Output of a DFT surrogate for real and hypothetical materials.

With ML-r²SCAN, we obtain for BTi₃Sn₂N₂ (C222) a plasma frequency of 4.49 eV.
Calculations on CoIr₃ (R3̄m) with ML-r²SCAN yield a plasma frequency of 7.42 eV.
Calculations on Fe₂CuGa (P4/mmm) with ML-r²SCAN yield a plasma frequency of 5.53 eV.
Calculations on HfRhSn (F4̄3m) with ML-r²SCAN yield a plasma frequency of 3.94 eV.
Calculations on ScInMo₂Pt₂ (Pmm2) with ML-r²SCAN yield a plasma frequency of 3.55 eV.
Calculations on TaRh₆Pt₅ (Cmmm) with ML-r²SCAN yield a plasma frequency of 5.09 eV.
With ML-r2SCAN+U, we obtain for CaMn₂O₆ (P3̄1m) a plasma frequency of 1.02 eV.
Calculations on SrIrO₃ (Pnma) with ML-r²SCAN yield a plasma frequency of 2.13 eV.
With ML-r²SCAN, we obtain for Ca2ZnGa2Ni2Sn (Pmmm) a plasma frequency of 4.32 eV.
With ML-r²SCAN, we obtain for Sc₃Cu₃Zn₈ (P6mm) a plasma frequency of 3.44 eV.
Calculations on Ga₃Si₆SnGePt₂ (R3m) with ML-r²SCAN yield a plasma frequency of 3.68 eV.
With ML-r²SCAN, we obtain for Ca₃ScSn₃ (C2/m) a plasma frequency of 1.49 eV.